Properties predicted by machine learning for real and hypothetical materials (not simulated directly).

Compound  Symmetry  Method  Long-wavelength refractive index
Dy2OS2  Pnma  ML-r²SCAN shifted to the HSE06 gap  2.36